amorphous Hf51Zr38B11 oxide was studied in ML-r²SCAN+rVV10 (remark: a learned potential made the glass), where its formation energy per atom (E_form) equals -3.59 eV atom⁻¹. Within ML-r²SCAN+rVV10, amorphous Hf68Sc32 oxide (remark: a learned potential made the glass) is found to have a formation energy per atom (E_form) of -3.76 eV atom⁻¹. amorphous Sc90Ba10 oxynitride with 76% N was studied in ML-r²SCAN+rVV10 (remark: a learned potential made the glass), where its formation energy per atom (E_form) equals -2.23 eV atom⁻¹. a-Si0.57La0.19Ti0.18Ca0.06O1.845 was studied in ML-r²SCAN+rVV10 (remark: a learned potential made the glass), where its formation energy per atom (E_form) equals -3.22 eV atom⁻¹. Within ML-r²SCAN+rVV10, a-C0.51H0.49 (1.693 g/cc) (remark: a learned potential made the glass) is found to have a formation energy per atom (E_form) of 0.09 eV atom⁻¹. a-Al0.52Zr0.34Hf0.14O1.74 was studied in ML-r²SCAN+rVV10 (remark: a learned potential made the glass), where its formation energy per atom (E_form) equals -3.46 eV atom⁻¹. amorphous In67W23Ge10 oxide was studied in ML-r²SCAN+rVV10 (remark: a learned potential made the glass), where its formation energy per atom (E_form) equals -1.93 eV atom⁻¹. Within ML-r²SCAN+rVV10, a-Se30Si18Ta52 (remark: a learned potential made the glass) is found to have a formation energy per atom (E_form) of -0.45 eV atom⁻¹. Within ML-r²SCAN+rVV10, a-Bi0.57Y0.43OxNy (N/(N+O) = 0.47) (remark: a learned potential made the glass) is found to have a formation energy per atom (E_form) of -1.69 eV atom⁻¹. Within ML-r²SCAN+rVV10, a-Si0.67Zr0.19Hf0.14OxNy (N/(N+O) = 0.46) (remark: a learned potential made the glass) is found to have a formation energy per atom (E_form) of -2.23 eV atom⁻¹. a-As15S74Te11 was studied in ML-r²SCAN+rVV10 (remark: a learned potential made the glass), where its formation energy per atom (E_form) equals 0.07 eV atom⁻¹. Within ML-r²SCAN+rVV10, a-Al0.57Hf0.43OxNy (N/(N+O) = 0.62) (remark: a learned potential made the glass) is found to have a formation energy per atom (E_form) of -2.20 eV atom⁻¹. Within ML-r²SCAN+rVV10, amorphous Si43Al34Y23 oxynitride with 50% N (remark: a learned potential made the glass) is found to have a formation energy per atom (E_form) of -2.28 eV atom⁻¹. a-Ti0.72Ta0.15Hf0.13O2.075 was studied in ML-r²SCAN+rVV10 (remark: a learned potential made the glass), where its formation energy per atom (E_form) equals -3.31 eV atom⁻¹. Within ML-r²SCAN+rVV10, a-Y0.73Si0.14Zr0.13O1.635 (remark: a learned potential made the glass) is found to have a formation energy per atom (E_form) of -3.72 eV atom⁻¹. Within ML-r²SCAN+rVV10, a-Hf0.64La0.18Ti0.18O1.91 (remark: a learned potential made the glass) is found to have a formation energy per atom (E_form) of -3.69 eV atom⁻¹. Within ML-r²SCAN+rVV10, a-Al0.42Hf0.29Zr0.21Ba0.08O1.71 (remark: a learned potential made the glass) is found to have a formation energy per atom (E_form) of -3.50 eV atom⁻¹. Within ML-r²SCAN+rVV10, a-Ge22S40Sb21Se17 (remark: a learned potential made the glass) is found to have a formation energy per atom (E_form) of -0.19 eV atom⁻¹. a-B0.48C0.46H0.06 (1.727 g/cc) was studied in ML-r²SCAN+rVV10 (remark: a learned potential made the glass), where its formation energy per atom (E_form) equals 0.39 eV atom⁻¹. Within ML-r2SCAN, amorphous Ni78Nb22 (remark: a learned potential made the glass) is found to have a formation energy per atom (E_form) of -0.08 eV atom⁻¹. Within ML-r²SCAN+rVV10, a-Si0.5Al0.35La0.15OxNy (N/(N+O) = 0.39) (remark: a learned potential made the glass) is found to have a formation energy per atom (E_form) of -2.40 eV atom⁻¹. Within ML-r²SCAN+rVV10, a-Hf0.65Si0.2Ba0.15O1.85 (remark: a learned potential made the glass) is found to have a formation energy per atom (E_form) of -3.53 eV atom⁻¹. Within ML-r²SCAN+rVV10, a-As11Mg37S52 (remark: a learned potential made the glass) is found to have a formation energy per atom (E_form) of -1.18 eV atom⁻¹. B15C5Co80 amorphous alloy was studied in ML-r2SCAN (remark: a learned potential made the glass), where its formation energy per atom (E_form) equals 0.11 eV atom⁻¹.